Surrogate-model predictions

| Crystal | Functional | Remark | Work of separation W_sep [J m⁻²] |
|---|---|---|---|
| copper aluminum oxide (01-12) [R-3m] on zinc telluride (110) [F-43m] | ML-r2SCAN+rVV10 | - | 0.6 |
| copper dialuminide (211) [I4/mcm] on divanadium carbide (010) [Pbcn] | ML-r2SCAN+rVV10 | - | 3.9 |
| Fm-3m LiCl(100) on Pbca HfO2(010) | ML-r2SCAN+rVV10 | - | 1.3 |
| dimolybdenum carbide (101) [Pbcn] on SrGa2Te4(010) [Cccm] | ML-r2SCAN+rVV10 | this method failed a lab check: work of separation | 1.6 |
| Tl(0001) on ZnTiO3(10−14) (ilmenite structure) | ML-r2SCAN+rVV10 | this method failed a lab check: a work of adhesion's change between two substrates | 0.6 |
| Pm-3m TiRu(111) on I4/mmm In(101) | ML-r2SCAN+rVV10 | - | 3.3 |
| ZrRh3(110) [Pm-3m] on InGaN2(010) [Pmc2_1] [wurtzite (10-10)] | ML-r2SCAN+rVV10 | this method failed a lab check: work of separation | 3.3 |
| yttrium disilicide (10-11) [P6/mmm] on LaRh(010) [Cmcm] | ML-r2SCAN+rVV10 | - | 1.7 |